{"compound": "Zr2Ti10Bi3Sb5Ir10", "space_group": "P-1", "method": "ML-r2SCAN", "hole effective mass along c [m0]": 1.8}
{"compound": "Hg10 Li2 S19 Ti1 Zn6", "space_group": "P2/c", "method": "ML-r2SCAN", "hole effective mass along c [m0]": 1.5}
{"compound": "Bi2 Cs1 Mg4 Sb1", "space_group": "P4/mmm", "method": "ML-r2SCAN+rVV10", "hole effective mass along c [m0]": 0.8}
{"compound": "Na6CoI6Cl2", "space_group": "R-3m", "method": "ML-r2SCAN+U+rVV10", "hole effective mass along c [m0]": 3}
{"compound": "C1 Co2 Cu3 O6 Rb3", "space_group": "P2/c", "method": "ML-r2SCAN+U", "hole effective mass along c [m0]": 6}
{"compound": "Rb3Li3Sc2U4O18", "space_group": "P-1", "method": "ML-r2SCAN", "hole effective mass along c [m0]": 4}
{"compound": "SrTiRuO6", "space_group": "P-31c", "method": "ML-r2SCAN+U", "hole effective mass along c [m0]": 10}
{"compound": "Ag2 Bi1 O4 Sc1", "space_group": "P-3m1", "method": "ML-r2SCAN", "hole effective mass along c [m0]": 1.9}
{"compound": "Cs1 F6 Ga1 Sr1", "space_group": "P312", "method": "ML-r2SCAN", "hole effective mass along c [m0]": 16}
{"compound": "O7 Sr2 Ta3 Y1", "space_group": "Pmmm", "method": "ML-r2SCAN+U", "hole effective mass along c [m0]": 1.5}
{"compound": "Cr1 F6 Tl2", "space_group": "P-3m1", "method": "ML-r2SCAN+U", "hole effective mass along c [m0]": 12}
{"compound": "F20 Hf8 K2 O7", "space_group": "P21", "method": "ML-r2SCAN", "hole effective mass along c [m0]": 10}
{"compound": "Cl1 La1 S1", "space_group": "Pnma", "method": "ML-r2SCAN+rVV10", "hole effective mass along c [m0]": 1.5}
{"compound": "CoVO4", "space_group": "Pmn21", "method": "ML-r2SCAN+U", "hole effective mass along c [m0]": 4}
{"compound": "Ag2 Hf1 Rb2 Te4", "space_group": "C222", "method": "ML-r2SCAN+rVV10", "hole effective mass along c [m0]": 0.7}
{"compound": "Ce1 N2 Na2", "space_group": "P-3m1", "method": "ML-r2SCAN", "hole effective mass along c [m0]": 5}